Surrogate-model predictions for materials that may not exist

When the (01-12) surface of MnAl (R-3m) is calculated with ML-r2SCAN+rVV10, the WF is 4.3 eV.